Estimated by a model fitted to DFT

Calculations on Be on B's site next to Zn on B's site in h-BN (P63/mmc) with ML-estimated HSE06 yield a binding energy (positive if they attract) (Be_B(0) + Zn_B(0) → Be_B–Zn_B(0)) of 1.1 eV. With ML-predicted HSE06, we obtain for a F–C defect pair (F_{O}–C_{Hf}) in monoclinic HfO2 a binding energy (positive if they attract) (C_Hf(-4) + F_O(+1) → C_Hf–F_O(-3)) of 1.76 eV.